1. Al$_{0.875}$Ga$_{0.125}$As$_{0.1875}$P$_{0.6875}$Sb$_{0.125}$/AlAs$_{0.0625}$P$_{0.9375}$ interface grown on AlAs$_{0.4375}$P$_{0.5625}$(110): ML-HSE06 with spin–orbit coupling (remark: this method failed a lab check) band offset VBM(Al$_{0.875}$Ga$_{0.125}$As$_{0.1875}$P$_{0.6875}$Sb$_{0.125}$) − VBM(AlAs$_{0.0625}$P$_{0.9375}$) 0.54 eV
2. In$_{0.125}$Ga$_{0.875}$As$_{0.125}$P$_{0.875}$/In$_{0.625}$Al$_{0.0625}$Ga$_{0.3125}$As$_{0.625}$P$_{0.375}$ interface grown on GaAs(001): ML-HSE06 with spin–orbit coupling (remark: this method failed a lab check) band offset VBM(In$_{0.125}$Ga$_{0.875}$As$_{0.125}$P$_{0.875}$) − VBM(In$_{0.625}$Al$_{0.0625}$Ga$_{0.3125}$As$_{0.625}$P$_{0.375}$) -0.27 eV
3. Al$_{0.3125}$Ga$_{0.6875}$N/In$_{0.125}$Al$_{0.3125}$Ga$_{0.5625}$N interface grown on Al$_{0.1875}$Ga$_{0.8125}$N(10$\bar{1}$0): ML-HSE06 with spin–orbit coupling (remark: this method failed a lab check) band offset VBM(Al$_{0.3125}$Ga$_{0.6875}$N) − VBM(In$_{0.125}$Al$_{0.3125}$Ga$_{0.5625}$N) -0.16 eV
4. Al0.75Ga0.25As0.6875Sb0.3125/Al0.75Ga0.25As0.9375P0.0625 on GaSb(001): ML-HSE06 with spin–orbit coupling (remark: this method failed a lab check) band offset VBM(Al$_{0.75}$Ga$_{0.25}$As$_{0.6875}$Sb$_{0.3125}$) − VBM(Al$_{0.75}$Ga$_{0.25}$As$_{0.9375}$P$_{0.0625}$) 0.17 eV
5. Zn$_{0.1875}$Cd$_{0.8125}$Te/Cd$_{0.6875}$Mg$_{0.3125}$S$_{0.25}$Te$_{0.75}$ interface grown on GaSb(001): ML-HSE06 with spin–orbit coupling (remark: this method failed a lab check) band offset VBM(Zn$_{0.1875}$Cd$_{0.8125}$Te) − VBM(Cd$_{0.6875}$Mg$_{0.3125}$S$_{0.25}$Te$_{0.75}$) 0.41 eV
6. AlP$_{0.5625}$Sb$_{0.4375}$/CdTe interface grown on CdSe(001): ML-HSE06 with spin–orbit coupling (remark: this method failed a lab check) band offset VBM(AlP$_{0.5625}$Sb$_{0.4375}$) − VBM(CdTe) -0.08 eV
7. GaAs$_{0.125}$P$_{0.875}$/Al$_{0.4375}$Ga$_{0.5625}$As interface grown on InP(001): ML-HSE06 with spin–orbit coupling (remark: this method failed a lab check) band offset VBM(GaAs$_{0.125}$P$_{0.875}$) − VBM(Al$_{0.4375}$Ga$_{0.5625}$As) 0.07 eV
8. Cd$_{0.75}$Mg$_{0.25}$Se/ZnS$_{0.25}$Te$_{0.75}$ interface grown on InP(001): ML-HSE06 with spin–orbit coupling (remark: this method failed a lab check) band offset VBM(Cd$_{0.75}$Mg$_{0.25}$Se) − VBM(ZnS$_{0.25}$Te$_{0.75}$) -0.84 eV
9. InP/AlAs interface grown on AlAs$_{0.9375}$P$_{0.0625}$(001): ML-HSE06 with spin–orbit coupling (remark: this method failed a lab check) band offset VBM(InP) − VBM(AlAs) 0.25 eV
10. Zn$_{0.5}$Cd$_{0.5}$Se/In$_{0.5}$Al$_{0.5}$As interface grown on InP(001): ML-HSE06 with spin–orbit coupling (remark: this method failed a lab check) band offset VBM(Zn$_{0.5}$Cd$_{0.5}$Se) − VBM(In$_{0.5}$Al$_{0.5}$As) -0.60 eV
11. Al$_{0.5625}$Ga$_{0.4375}$As$_{0.8125}$P$_{0.1875}$/Zn$_{0.6875}$Cd$_{0.3125}$S$_{0.375}$Se$_{0.625}$ interface grown on ZnSe(001): ML-HSE06 with spin–orbit coupling (remark: this method failed a lab check) band offset VBM(Al$_{0.5625}$Ga$_{0.4375}$As$_{0.8125}$P$_{0.1875}$) − VBM(Zn$_{0.6875}$Cd$_{0.3125}$S$_{0.375}$Se$_{0.625}$) 0.74 eV
12. Zn$_{0.8125}$Cd$_{0.1875}$S$_{0.75}$Se$_{0.25}$/Ge interface grown on ZnSe(001): ML-HSE06 with spin–orbit coupling (remark: this method failed a lab check) band offset VBM(Zn$_{0.8125}$Cd$_{0.1875}$S$_{0.75}$Se$_{0.25}$) − VBM(Ge) -1.82 eV
13. GaAs/Al$_{0.1875}$Ga$_{0.8125}$N interface grown on GaN(0001): ML-HSE06 with spin–orbit coupling (remark: this method failed a lab check) band offset VBM(GaAs) − VBM(Al$_{0.1875}$Ga$_{0.8125}$N) 1.10 eV
14. Zn0.875Mg0.125S0.6875Se0.25Te0.0625/Ge on Ge(110): ML-HSE06 with spin–orbit coupling (remark: this method failed a lab check) band offset VBM(Zn$_{0.875}$Mg$_{0.125}$S$_{0.6875}$Se$_{0.25}$Te$_{0.0625}$) − VBM(Ge) -1.75 eV
15. Cd$_{0.125}$Mg$_{0.875}$Te/Cd$_{0.125}$Mg$_{0.875}$S$_{0.4375}$Te$_{0.5625}$ interface grown on MgSe$_{0.3125}$Te$_{0.6875}$(001): ML-HSE06 with spin–orbit coupling (remark: this method failed a lab check) band offset VBM(Cd$_{0.125}$Mg$_{0.875}$Te) − VBM(Cd$_{0.125}$Mg$_{0.875}$S$_{0.4375}$Te$_{0.5625}$) 0.21 eV
16. Zn$_{0.1875}$Mg$_{0.8125}$S$_{0.0625}$Se$_{0.9375}$/Al$_{0.8125}$Ga$_{0.1875}$As$_{0.25}$Sb$_{0.75}$ interface grown on InP(001): ML-HSE06 with spin–orbit coupling (remark: this method failed a lab check) band offset VBM(Zn$_{0.1875}$Mg$_{0.8125}$S$_{0.0625}$Se$_{0.9375}$) − VBM(Al$_{0.8125}$Ga$_{0.1875}$As$_{0.25}$Sb$_{0.75}$) -2.10 eV
17. MgS$_{0.8125}$Se$_{0.1875}$/Ge interface grown on Si(001): ML-HSE06 with spin–orbit coupling (remark: this method failed a lab check) band offset VBM(MgS$_{0.8125}$Se$_{0.1875}$) − VBM(Ge) -2.47 eV
18. In$_{0.25}$Ga$_{0.75}$As$_{0.6875}$Sb$_{0.3125}$/In$_{0.5}$Ga$_{0.5}$As interface grown on GaAs(001): ML-HSE06 with spin–orbit coupling (remark: this method failed a lab check) band offset VBM(In$_{0.25}$Ga$_{0.75}$As$_{0.6875}$Sb$_{0.3125}$) − VBM(In$_{0.5}$Ga$_{0.5}$As) 0.40 eV
19. Al$_{0.5}$Ga$_{0.5}$Sb/Al$_{0.75}$Ga$_{0.25}$As$_{0.0625}$Sb$_{0.9375}$ interface grown on GaSb(110): ML-HSE06 with spin–orbit coupling (remark: this method failed a lab check) band offset VBM(Al$_{0.5}$Ga$_{0.5}$Sb) − VBM(Al$_{0.75}$Ga$_{0.25}$As$_{0.0625}$Sb$_{0.9375}$) 0.15 eV
20. Al0.0625Ga0.9375As0.125Sb0.875/In0.4375Ga0.5625As0.125Sb0.875 on GaSb(001): ML-HSE06 with spin–orbit coupling (remark: this method failed a lab check) band offset VBM(Al$_{0.0625}$Ga$_{0.9375}$As$_{0.125}$Sb$_{0.875}$) − VBM(In$_{0.4375}$Ga$_{0.5625}$As$_{0.125}$Sb$_{0.875}$) -0.11 eV
21. Mg$_{0.25}$Zn$_{0.75}$O/ZnO interface grown on In$_{0.0625}$Ga$_{0.9375}$N(0001): ML-HSE06 with spin–orbit coupling (remark: this method failed a lab check) band offset VBM(Mg$_{0.25}$Zn$_{0.75}$O) − VBM(ZnO) -0.21 eV
22. In$_{0.4375}$Ga$_{0.5625}$As$_{0.1875}$P$_{0.8125}$/In$_{0.1875}$Al$_{0.1875}$Ga$_{0.625}$As interface grown on GaAs(001): ML-HSE06 with spin–orbit coupling (remark: this method failed a lab check) band offset VBM(In$_{0.4375}$Ga$_{0.5625}$As$_{0.1875}$P$_{0.8125}$) − VBM(In$_{0.1875}$Al$_{0.1875}$Ga$_{0.625}$As) -0.32 eV
23. AlAs$_{0.375}$P$_{0.625}$/In$_{0.5625}$Ga$_{0.4375}$P interface grown on GaAs(001): ML-HSE06 with spin–orbit coupling (remark: this method failed a lab check) band offset VBM(AlAs$_{0.375}$P$_{0.625}$) − VBM(In$_{0.5625}$Ga$_{0.4375}$P) -0.29 eV
24. GaP$_{0.3125}$Sb$_{0.6875}$/ZnS$_{0.5}$Te$_{0.5}$ interface grown on InP(110): ML-HSE06 with spin–orbit coupling (remark: this method failed a lab check) band offset VBM(GaP$_{0.3125}$Sb$_{0.6875}$) − VBM(ZnS$_{0.5}$Te$_{0.5}$) 0.95 eV
25. Si$_{0.4375}$Ge$_{0.5625}$/Si$_{0.8125}$Ge$_{0.1875}$ interface grown on GaAs(110): ML-HSE06 with spin–orbit coupling (remark: this method failed a lab check) band offset VBM(Si$_{0.4375}$Ge$_{0.5625}$) − VBM(Si$_{0.8125}$Ge$_{0.1875}$) 0.21 eV
26. Cd0.0625Mg0.9375S0.75Te0.25/In0.5Al0.5As on In0.75Al0.25P0.9375Sb0.0625(110): ML-HSE06 with spin–orbit coupling (remark: this method failed a lab check) band offset VBM(Cd$_{0.0625}$Mg$_{0.9375}$S$_{0.75}$Te$_{0.25}$) − VBM(In$_{0.5}$Al$_{0.5}$As) -1.13 eV
27. Si$_{0.09375}$Ge$_{0.90625}$/Al$_{0.125}$Ga$_{0.875}$As interface grown on Ge(110): ML-HSE06 with spin–orbit coupling (remark: this method failed a lab check) band offset VBM(Si$_{0.09375}$Ge$_{0.90625}$) − VBM(Al$_{0.125}$Ga$_{0.875}$As) 0.62 eV
28. In$_{0.5}$Ga$_{0.5}$As/Ge$_{0.875}$Sn$_{0.125}$ interface grown on Si$_{0.75}$Ge$_{0.25}$(001): ML-HSE06 with spin–orbit coupling (remark: this method failed a lab check) band offset VBM(In$_{0.5}$Ga$_{0.5}$As) − VBM(Ge$_{0.875}$Sn$_{0.125}$) -0.66 eV
29. Si$_{0.09375}$Ge$_{0.8125}$Sn$_{0.09375}$/Al$_{0.1875}$Ga$_{0.8125}$P$_{0.5}$Sb$_{0.5}$ interface grown on Si(001): ML-HSE06 with spin–orbit coupling (remark: this method failed a lab check) band offset VBM(Si$_{0.09375}$Ge$_{0.8125}$Sn$_{0.09375}$) − VBM(Al$_{0.1875}$Ga$_{0.8125}$P$_{0.5}$Sb$_{0.5}$) 0.40 eV
30. In$_{0.3125}$Ga$_{0.6875}$As$_{0.6875}$P$_{0.3125}$/In$_{0.4375}$Al$_{0.4375}$Ga$_{0.125}$As interface grown on InAs$_{0.0625}$P$_{0.9375}$(110): ML-HSE06 with spin–orbit coupling (remark: this method failed a lab check) band offset VBM(In$_{0.3125}$Ga$_{0.6875}$As$_{0.6875}$P$_{0.3125}$) − VBM(In$_{0.4375}$Al$_{0.4375}$Ga$_{0.125}$As) 0.21 eV
31. In$_{0.125}$Al$_{0.3125}$Ga$_{0.5625}$As/Al$_{0.4375}$Ga$_{0.5625}$As interface grown on Zn$_{0.375}$Cd$_{0.25}$Mg$_{0.375}$Se(001): ML-HSE06 with spin–orbit coupling (remark: this method failed a lab check) band offset VBM(In$_{0.125}$Al$_{0.3125}$Ga$_{0.5625}$As) − VBM(Al$_{0.4375}$Ga$_{0.5625}$As) 0.04 eV
32. GaP/Al$_{0.3125}$Ga$_{0.6875}$As interface grown on In$_{0.25}$Ga$_{0.75}$As(001): ML-HSE06 with spin–orbit coupling (remark: this method failed a lab check) band offset VBM(GaP) − VBM(Al$_{0.3125}$Ga$_{0.6875}$As) -0.05 eV